Machine-learning estimates

F-43m ErAuSn(110) on Fd-3m ZnGa2O4(100) was studied in ML-r2SCAN+rVV10 with HSE06 band edges (remark: 4f levels left out), where its VBO (ErAuSn − ZnGa<sub>2</sub>O<sub>4</sub>) equals 3.9 eV.
a B1 MgO(100)/tetragonal BaWO<sub>4</sub>(001) stack was studied in ML-r2SCAN+rVV10 with HSE06 band edges, where its VBO (MgO − BaWO<sub>4</sub>) equals 1.9 eV.
Within ML-r2SCAN+rVV10 with HSE06 band edges, Fm-3m PbSe(110) on Pbca HfO2(010) is found to have a VBO (PbSe − HfO<sub>2</sub>) of 3.4 eV.
a cubic GaAs(110)/tetragonal CuGaS<sub>2</sub>(101) stack, lattice match 2 was studied in ML-r2SCAN+rVV10 with HSE06 band edges, where its VBO (GaAs − CuGaS<sub>2</sub>) equals 0.6 eV.
Within ML-r2SCAN+rVV10 with HSE06 band edges, P63/mmc Li3P(10-11) on P42/mmc PtS(100) is found to have a VBO (Li<sub>3</sub>P − PtS) of 0.0 eV.
Within ML-r2SCAN+rVV10 with HSE06 band edges, a GaSe(0001) [P6<sub>3</sub>/mmc]/cubic KMgF<sub>3</sub>(110) stack, lattice match 2 is found to have a VBO (GaSe − KMgF<sub>3</sub>) of 4.9 eV.
a cubic perovskite RbCaF<sub>3</sub>(110)/cubic Y<sub>3</sub>Al<sub>5</sub>O<sub>12</sub>(110) stack was studied in ML-r2SCAN+rVV10 with HSE06 band edges, where its VBO (RbCaF<sub>3</sub> − Y<sub>3</sub>Al<sub>5</sub>O<sub>12</sub>) equals -2.4 eV.
Within ML-r2SCAN+rVV10 with HSE06 band edges, Ia-3 Dy2O3(110) on C2 BaTi2O5(10-1) (remark: 4f levels left out) is found to have a VBO (Dy<sub>2</sub>O<sub>3</sub> − BaTi<sub>2</sub>O<sub>5</sub>) of -0.4 eV.
a 4H SiC(11-20)/orthorhombic Y<sub>3</sub>GaO<sub>6</sub>(110) stack was studied in ML-r2SCAN+rVV10 with HSE06 band edges, where its VBO (SiC − Y<sub>3</sub>GaO<sub>6</sub>) equals 2.4 eV.
Within ML-r2SCAN+rVV10 with HSE06 band edges, P21/m TiS3(001) on P-1 In4Sn3O12(01-1) is found to have a VBO (TiS<sub>3</sub> − In<sub>4</sub>Sn<sub>3</sub>O<sub>12</sub>) of 1.8 eV.
Within ML-r2SCAN+rVV10 with HSE06 band edges, a cubic CsPbBr<sub>3</sub>(100)/cubic InP(110) stack, lattice match 3 is found to have a VBO (CsPbBr<sub>3</sub> − InP) of 0.2 eV.
a rhombohedral RbNdSe<sub>2</sub>(0001)/cubic SrSe(100) stack was studied in ML-r2SCAN+rVV10 with HSE06 band edges (remark: 4f levels left out), where its VBO (RbNdSe<sub>2</sub> − SrSe) equals 2.6 eV.
Within ML-r2SCAN+rVV10 with HSE06 band edges, Fm-3m ThO2(110) on P-4m2 InGaAs2(112) [zincblende (110)] is found to have a VBO (ThO<sub>2</sub> − InGaAs<sub>2</sub>) of -3.3 eV.
Within ML-r2SCAN+rVV10 with HSE06 band edges, a 3R-CuCrO<sub>2</sub>(11-20)/rhombohedral Y<sub>6</sub>WO<sub>12</sub>(10-11) stack is found to have a VBO (CuCrO<sub>2</sub> − Y<sub>6</sub>WO<sub>12</sub>) of 2.0 eV.
Within ML-r2SCAN+rVV10 with HSE06 band edges, a tetragonal BiOCl(001)/monoclinic Y<sub>2</sub>Si<sub>2</sub>O<sub>7</sub>(110) stack is found to have a VBO (BiOCl − Y<sub>2</sub>Si<sub>2</sub>O<sub>7</sub>) of -0.6 eV.
Within ML-r2SCAN+rVV10 with HSE06 band edges, a rhombohedral AgScO<sub>2</sub>(0001)/cubic BaSnO<sub>3</sub>(100) stack is found to have a VBO (AgScO<sub>2</sub> − BaSnO<sub>3</sub>) of 1.3 eV.